Surrogate-model predictions

1. wurtzite BeO [P63mc], C on O's site next to a vacancy of Be: estimated hybrid DFT (HSE06) (remark: shallow levels aren't counted) transition level above valence band (-1/-2) 5.11 eV
2. anatase TiO2, C on O's site next to K on Ti's site: ML-predicted hybrid DFT (HSE06) (remark: shallow levels aren't counted) transition level above valence band (+1/-1) 3.41 eV
3. monoclinic ZrO$_{2}$, ($\mathrm{C_{O}}$–$\mathrm{Sb_{Zr}}$) defect complex: estimated hybrid DFT (HSE06) binding energy (positive if they attract) (C_O(+4) + Sb_Zr(+1) → C_O–Sb_Zr(+5)) 0.26 eV
4. sinoite (Si$_{2}$N$_{2}$O), ($\mathrm{Al_{Si}}$–$\mathrm{Cl_{N}}$) defect complex: ML-predicted hybrid DFT (HSE06) binding energy (positive if they attract) (Al_Si(-1) + Cl_N(-2) → Al_Si–Cl_N(-3)) -0.83 eV
5. zircon-type HfSiO$_{4}$, ($\mathrm{F_{O}}$–$\mathrm{Y_{Hf}}$) defect complex: estimated hybrid DFT (HSE06) binding energy (positive if they attract) (between neutral defects) 6.56 eV
6. garnet Y$_{3}$Al$_{5}$O$_{12}$, $\mathrm{Sn_{i}}$ diffusion, q = 0: surrogate hybrid DFT (HSE06) migration barrier 0.6 eV
7. alpha-Al$_{2}$O$_{3}$, ($\mathrm{F_{i}}$–$\mathrm{Li_{i}}$) defect complex: ML-estimated hybrid DFT (HSE06) binding energy (positive if they attract) (F_i(+1) + Li_i(+1) → F_i–Li_i(+2)) -0.02 eV
8. Si, ($\mathrm{N_{Si}}$–$\mathrm{Pd_{Si}}$) defect complex: ML-hybrid DFT (HSE06) (remark: shallow levels aren't counted) transition level above valence band (0/-1) 0.62 eV